# Output of a DFT surrogate for real and hypothetical materials

Hf$_2$Au$_3$Ag (P4mm) by ML-r2SCAN => spectral width of the hyperbolic regime 0.000 eV
Mn$_2$VRuPtO$_8$ (P$\bar{1}$), T = 300 K by ML-r2SCAN+U => median mean free path of heat carriers 44 nm